Approximate values from a learned model for known or invented materials

Calculations on triclinic Si3B4 (#2) with ML-r²SCAN yield an estimated band gap of 0.00 eV.
Calculations on the trigonal ThCu2P2(0001)/Bi2Se3S10(110) (C2/c) interface, coincidence cell 2 with ML-r2SCAN+rVV10 with HSE06 band edges yield a valence offset (film less substrate) of 1.70 eV.
With ML-r2SCAN+rVV10, we obtain for the TaSe2/1L BiOCl contact a unrelaxed work of separation of 0.22 J/m².
With ML-r2SCAN+rVV10 with HSE06 band edges, we obtain for the rhombohedral Sb2TeSe2(0001)/cubic GeTe(111) interface a valence offset (film less substrate) of -0.85 eV.
With ML-r2SCAN+rVV10, we obtain for LuYO3 (P63/mmc) a bulk modulus of 160 GPa.
Calculations on trigonal Ba2SnO4 (#162) with ML-r²SCAN (remark: without LO-TO splitting) yield a highest zone-center phonon frequency of 642 cm⁻¹.
Calculations on a (11-21) slab of hexagonal LaY4Cu (#187) with ML-RPBE yield an adsorption energy of O by RPBE of -3.52 eV.
With ML-r²SCAN, we obtain for a neutral C vacancy in C6H16N2O7P2Zn (P-1) (C-rich) a formation energy of 0.77 eV.
Calculations on rhombohedral Ni3AuSn6 (#166) with ML-r²SCAN yield a shear modulus of 40.5 GPa.
Calculations on Mo(110) on Si3N4(10−10) (α-silicon nitride structure) with ML-r2SCAN+rVV10 (remark: this method failed a lab check) yield a work of separation of 3.30 J/m².
With ML-r²SCAN, we obtain for an amorphous SiO2–HfO2 dielectric stack incorporating a layer of Sc–Lu–O with cation fractions of 75% Sc and 25% Lu (remark: a learned potential made the glass; this method failed a lab check; the HfO2 is largely crystalline) a threshold shift of -0.145 V.
Calculations on tetragonal CeRhIn3 (#107) with ML-r²SCAN yield a plasma frequency of 3.28 eV.
Calculations on trigonal BaMg2As2(0001) covered by orthorhombic Mo2C(101) with ML-r2SCAN+rVV10 (remark: this method failed a lab check) yield a work of separation of 2.21 J/m².
Calculations on a (100) slab of monoclinic MnNpS5 (#11) with ML-r2SCAN+rVV10 yield a work function of 5.32 eV.
With ML-r2SCAN+rVV10 with HSE06 band edges, we obtain for β-W(110)/orthorhombic CaZrO3(001) (remark: this method failed a lab check) an electron barrier of 1.47 eV.
Calculations on a (010) slab of orthorhombic CsWReO7 (#36) with ML-r2SCAN+U+rVV10 yield a surface energy of 0.30 J/m².